Si covered by amorphous AlO₁.₀₉N₀.₂₇ by ML-r2SCAN with hybrid band edges (remark: a learned potential made the glass; this method failed a lab check) → electron barrier 1.29 eV